# Surrogate-model predictions for possibly hypothetical materials

Q: What does ML-r²SCAN give for the Re3Y/a-SiO2 interface (remark: a learned potential made the glass; this method failed a lab check)?
A: The effective work function is 3.35 eV.

Q: What does ML-r²SCANh give for SrCr2As2O [P6_3mc] (remark: without LO-TO splitting)?
A: The highest zone-center phonon is 625 cm-1.

Task: estimate the ML-r²SCAN result for the Cu3Ca/a-SiO2 interface (remark: a learned potential made the glass; this method failed a lab check).
Answer: effective work function 3.14 eV

Q: What does ML-r²SCAN give for amorphous SiO2/HfO2 with an oxide layer of 75% Ag and 25% Zr (remark: a learned potential made the glass; this method failed a lab check; the HfO2 is largely crystalline)?
A: The threshold shift is -0.843 V.

Task: estimate the ML-RPBE result for the (100) surface of LiAg2US4 [P2/m].
Answer: adsorption energy of H by RPBE 0.26 eV

Task: estimate the ML-HSE06+SOC result for the junction between Al0.9375Ga0.0625As0.5625P0.4375 and Ga0.6875In0.3125P on a (001) GaSb substrate (remark: this method failed a lab check).
Answer: hole barrier from the first layer into the second -0.24 eV

Task: estimate the ML-r²SCAN with HSE06 band edges result for NiGa deposited on InAlAs2(001) (remark: this method failed a lab check).
Answer: electron barrier 0.61 eV

Task: estimate the ML-HSE06 result for amorphous Sc-Si-Al-O (cation ratio Sc:Si:Al = 47:43:10) (remark: a learned potential made the glass).
Answer: estimated gap with tail states 5.53 eV

Q: What does ML-r²SCAN with HSE06 band edges give for V_Ag in Ag2BiScS4 [P2/m] (under the most favorable growth conditions for the defect) (remark: further charges may be stable)?
A: The formation energy with Fermi level in mid gap is -0.47 eV.

Task: estimate the ML-PBEsol result for Zn8Ga15NaO32 [R-3m].
Answer: bulk modulus 173 GPa

Task: estimate the ML-r²SCAN with HSE06 band edges result for H_i in alpha-dibismuth trimolybdenum dodecaoxide (under the most favorable growth conditions for the defect) (remark: further charges may be stable).
Answer: formation energy with Fermi level in mid gap -0.12 eV

Task: estimate the ML-r²SCAN result for CaBiVO5 [P4mm].
Answer: electronic permittivity 4.43

Q: What does ML-r²SCAN+rVV10 give for the (10-1) surface of Sr3AsP [P21/c] (from the bulk band edges)?
A: The ionization potential is 3.18 eV.

Task: estimate the ML-r²SCAN+rVV10 with HSE06 band edges result for hexagonal AcCl3(10-10) covered by rhombohedral Bi3Se4(0001) (remark: this method failed a lab check).
Answer: electron barrier 2.51 eV

Task: estimate the ML-r²SCAN result for Sb3Nb on amorphous HfO2 (remark: a learned potential made the glass; this method failed a lab check).
Answer: effective work function 4.59 eV

Task: estimate the ML-r²SCAN+rVV10 result for Rb5Zn20Sb4As5P6 [P21/m].
Answer: hole mass 0.41 m_e